Machine-learning estimates, not calculations

MoN(10-10) (P6_3mc) grown on BiSe2(100) (C2/m) | ML-estimated r2SCAN+rVV10 (remark: this method failed a lab check: work of separation) | interface separation energy: 1.73 J m⁻²
Fm-3m VN(100) on R32 Ni3Se2(10-11) | ML-estimated r2SCAN+rVV10 | interface separation energy: 1.22 J m⁻²
BaTiO3(100) (P4mm) grown on BaTe3(001) (P-42_1m) | ML-estimated r2SCAN+rVV10 | interface separation energy: 0.36 J m⁻²
Mo(110) on a rutile-structured OsO2(101) substrate | ML-estimated r2SCAN+rVV10 (remark: this method has passed no lab check, and failed one on pairs that react) | work of interfacial separation per unit area: 4.38 J m⁻²
AlAs(100) (F-43m) grown on ZnSiAs2(100) (I-42d) | ML-estimated r2SCAN+rVV10 | interface separation energy: 1.92 J m⁻²
Im-3m W(111) on R-3m Ca2AsI(10-11) | ML-estimated r2SCAN+rVV10 (remark: this method failed a lab check: work of separation) | interface separation energy: 1.51 J m⁻²
ZrRh3(110) (Pm-3m) grown on KNbO3(010) (Amm2) | ML-estimated r2SCAN+rVV10 (remark: this method failed a lab check: work of separation) | interface separation energy: 1.86 J m⁻²
CoSi2(110) (Fm-3m) grown on YSi2(10-10) (P6/mmm) | ML-estimated r2SCAN+rVV10 | interface separation energy: 2.22 J m⁻²
NaYS2(0001) (R-3m) grown on Rb2SnCl6(111) (Fm-3m) | ML-estimated r2SCAN+rVV10 | interface separation energy: 0.37 J m⁻²
NaNO3(0001) (R-3c) grown on Si(111) (Fd-3m) | ML-estimated r2SCAN+rVV10 | interface separation energy: 1.6 J m⁻²
CdAs2(100) (I4_122) grown on SrSi6N8(010) (Imm2) | ML-estimated r2SCAN+rVV10 | interface separation energy: 1.19 J m⁻²
Os(10-11) (P6_3/mmc) grown on YbIn(111) (Pm-3m) | ML-estimated r2SCAN+rVV10 | interface separation energy: 3.45 J m⁻²
Ga(010) on a rutile-structured RuO2(100) substrate | ML-estimated r2SCAN+rVV10 (remark: this method has passed no lab check, and failed one on pairs that react) | work of interfacial separation per unit area: 2.55 J m⁻²
P42/mnm IrO2(100) on Im-3m Cs(110) | ML-estimated r2SCAN+rVV10 | interface separation energy: 1.98 J m⁻²
Pnma PtSi(101) on R-3m Ba2NF(0001) | ML-estimated r2SCAN+rVV10 (remark: this method failed a lab check: work of separation) | interface separation energy: 1.03 J m⁻²
Pb(001) on a wurtzite-structured AlN(11−20) substrate | ML-estimated r2SCAN+rVV10 (remark: this method failed its lab check) | work of interfacial separation per unit area: 0.68 J m⁻²